The numbers that follow are not calculations or measurements: all are machine-learned estimates of what the specified method would give. Some random noise has been added.

Based on surrogate DFT-HSE06, the pair binding energy (positive if bound) for neutral pair from neutral constituents for a vacancy of Se next to Ag on W's site in 2H-WSe2 (P63/mmc) is estimated at about 1.35 eV.
Q: What is the surrogate DFT-HSE06 pairing energy (positive means attraction) for neutral defects for F on the O site paired with H on the O site (F_O–H_O) in antiferrodistortive SrTiO3? A: 1.80 eV.
Our surrogate DFT-HSE06 estimate of the binding energy (positive = bound) for neutral defects for the complex formed by interstitial Ni and interstitial Fe in wurtzite gallium nitride is about 2.3 eV.
Surrogate DFT-HSE06 predicts the pairing energy for neutral pair from neutral constituents (energy cost of separating the pair) for a Nb–Te defect pair (Nb(i)–Te(N)) in β-Si3N4 (P63/m, hexagonal) to be -0.43 eV.
The surrogate DFT-HSE06 prediction for the binding energy (positive if they attract) (between neutral defects) of a defect pair of As replacing O and P replacing O in hexagonal lanthanum oxide is 0.33 eV.
Surrogate DFT-HSE06 complex binding energy (sum of the two neutral formation energies minus that of the neutral pair) for an added lithium atom on top of the layer as a nearest neighbour of nickel at a site normally held by W in ML WSe₂: 2.0 eV.
Using surrogate DFT-HSE06, we find that the binding energy (separated minus paired, all defects neutral) for the nearest-neighbour pair of one molybdenum atom adsorbed on the sheet and niobium substituting for W in ML WS₂ is 1.82 eV.
